# Approximate values from a learned model for known or invented materials

Calculations on C6H10NO5Gd in P-1, No. 2 with ML-r2SCAN+rVV10 yield a valence-band hole effective mass of 8.3 m_e.